Estimates, from a fitted model

For each compound: ML-estimated band gap [electronvolts]; ML-estimated volume per atom [Å³ per atom]; ML-estimated Young's modulus [GPa]
NaMgP 1.88 21.4 63
KAl0.35Te1.65O6 2.19 13.99 120
tetragonal Sn0.9Cu0.1O2 (P42/mnm) 3.45 11.67 230
Cu2CdGeS3.11Se0.89 1.87 20.6 71
Ba5Sm8Fe4O21 1.93 14.81 140
Ga(BrO3)3 4.85 14.77 44
AgSc0.5Bi0.5Se2 0.69 23.6 51
Rb2Be2TeBr4Cl6 3.12 30.0 15
AgS2Tl 1.31 25.0 37
AsBiSSe2 0.78 25.2 47
Sr2Co0.95Fe0.05WO6 2.28 12.40 160
ScN3Zr0.6H11.4 4.25 8.97 41
Na2GeTe3 1.05 31.2 20
Ce2.97Er0.03Mg0.5SiS7 2.40 22.9 78
Pb4.9Hg0.1S2Cl6 2.85 26.9 32
CdTe0.9S0.1 1.45 32.5 39
Rb2Bi6PdSe11 0.53 29.4 38
Hg0.3Ba0.7LiSbS3 2.19 24.4 44
Al0.9Zr0.1O2 5.97 9.47 300
CrSeF 1.57 16.73 68
AsTeP 0.98 25.1 48
Bi0.94Sb1.06Se2.73S0.27 0.88 27.1 40
Pr2PbS4 1.79 23.9 80
EuAg2SnSe4 1.53 26.2 39